Surrogate-model predictions

Formula	Space group	System	Functional	Result
4H-SiC	-	substitutional B on the Si site and a single Cr interstitial on neighbouring sites	estimated HSE06	binding energy when E_F lies at the conduction band's bottom 0.8 eV
HfO2	Pca21	nearest-neighbour configuration of Si at a site normally held by Hf and an interstitial Hf atom	ML-predicted HSE06	charge-conserving binding energy for Si_Hf(-1) + Hf_i(0) → Si_Hf–Hf_i(-1) 2.37 eV
germanium	-	nearest-neighbor pair of an Y_Ge substitution and magnesium on the germanium site	surrogate HSE06	binding energy for all-neutral constituents 0.32 eV
monoclinic ZrO2	P21/c	complex of a vacancy on the O sublattice and a vacancy left by a missing Zr atom at nearest-neighbour separation	ML-HSE06	defect-pair binding energy for v_O(+2) + v_Zr(-2) → v_O–v_Zr(0) 2.3 eV
wurtzite GaN	-	B at a site normally held by Ga adjacent to W at a site normally held by Ga	ML-HSE06	binding energy with pair and constituents neutral 0.27 eV
α-Al2O3	-	1NN complex of one Be atom in place of a host Al atom with Br substituting for O	ML-predicted HSE06	binding energy associated with Be_Al(+2) + Br_O(+2) → Be_Al–Br_O(+4) 1.01 eV
silicon	-	Pt replacing a Si atom beside a K atom occupying a Si site	ML-predicted HSE06	binding energy evaluated at the conduction band's bottom 1.47 eV
zinc-blende GaP	-	Fe on Ga's site next to interstitial Cl	ML-HSE06	binding energy at E_F = the conduction band's bottom 0.06 eV
tetragonal SrTiO3	-	As on Ti's site next to Mg on Ti's site	surrogate HSE06	binding energy (positive if they attract) (Fermi level at mid-gap) 0.1 eV
hafnon (HfSiO4)	-	empty Si lattice site as a nearest neighbour of Cu at a site normally held by Hf	estimated HSE06	binding energy (positive if they attract) (Cu_Hf(-2) + v_Si(-4) → Cu_Hf–v_Si(-6)) -1.4 eV
wurtzite AlN	P63mc	Fe in place of one Al atom next to Se on the N site	estimated HSE06	energy lowering upon pairing, Fe_Al(0) + Se_N(+1) → Fe_Al–Se_N(+1) 0.35 eV
bulk 2H-WS2	-	nearest-neighbour pair of the P_S substitutional defect and Y at a site normally held by W	ML-estimated HSE06	binding energy (positive if they attract) (P_S(-1) + Y_W(0) → P_S–Y_W(-1)) 0.33 eV
InGaZnO4	P2/m	As_Ga substitutional defect next to a vacant Ga site, an ordered alloy	ML-predicted HSE06	energy gain upon As_Ga(+2) + v_Ga(-3) → As_Ga–v_Ga(-1) 2.48 eV
β-Ga2O3	-	nearest-neighbor pair of a F_i interstitial and a chlorine atom at an interstitial site	ML-HSE06	binding energy at E_F = the conduction band's bottom 0.28 eV
bulk 2H-MoS2	-	nearest-neighbour configuration of substitutional Ti on the Mo site and W occupying one Mo site	ML-estimated HSE06	binding energy at E_F = the valence band's top -0.13 eV
h-BN	P63/mmc	nearest-neighbor pair of interstitial H and As replacing a N atom	estimated HSE06	binding energy when E_F lies at mid-gap 1.1 eV
zinc-blende SiGe	F-43m	As_Ge substitutional defect as a nearest neighbour of the Ag_Ge substitutional defect, an ordered alloy	ML-estimated HSE06	charge-neutral pair binding energy 1.16 eV
cubic BAs	-	nearest-neighbor pair of an O interstitial and a H_i interstitial	ML-estimated HSE06	fixed-charge binding energy (q = +1) 0.74 eV
wurtzite ZnO	P63mc	hydrogen atom at an interstitial site paired with an O_i interstitial	ML-predicted HSE06	binding energy in the neutral charge state 0.31 eV
zinc-blende GaAs	-	nearest-neighbour pair of Li occupying one Ga site and an interstitial As atom	surrogate HSE06	binding energy (positive if they attract) (Li_Ga(-1) + As_i(+1) → Li_Ga–As_i(0)) 1.77 eV
2H-WSe2	P63/mmc	extra Mn atom between lattice sites paired with interstitial O at nearest-neighbour distance	ML-estimated HSE06	energy lowering upon pairing, Mn_i(0) + O_i(0) → Mn_i–O_i(0) 1.38 eV
HfZrO4	Pc	1NN complex of the Ca-on-Zr substitution with the Ti_Hf substitutional defect, an ordered alloy	ML-predicted HSE06	defect-pair binding energy for Ca_Zr(-2) + Ti_Hf(0) → Ca_Zr–Ti_Hf(-2) 0.24 eV
cubic In$_{2}$O$_{3}$	-	In monovacancy complexed with interstitial vanadium	ML-predicted hybrid DFT (HSE06)	pairing energy for V$_{In}^{×}$ + vanadium$_{i}^{•••}$ -> (V$_{In}$–vanadium$_{i}$)$^{•••}$ (positive means attraction) 2.03 eV
diamond (C)	-	nearest-neighbor pair of Pt at a C site and As at a C site	ML-estimated HSE06	binding energy (attraction positive) for As_C(+1) + Pt_C(+1) → As_C–Pt_C(+2) -1.09 eV